Machine-learning estimates, not calculations

With ML-estimated r2SCAN+rVV10, we obtain for ZnRh2O4(100) on an InGaSb2(100) [zincblende (110)] substrate a work of separation of 1.72 J/m².
Calculations on Hf(0001) on a TiSi(001) substrate with ML-estimated r2SCAN+rVV10 yield a work of separation of 3.47 J/m².
With ML-estimated r2SCAN+rVV10, we obtain for Ag(100) on a ZrTe2(0001) substrate a work of separation of 0.92 J/m².
Calculations on In2Ge2O7(110) on an YTaO4(010) substrate with ML-estimated r2SCAN+rVV10 yield a work of separation of 2.29 J/m².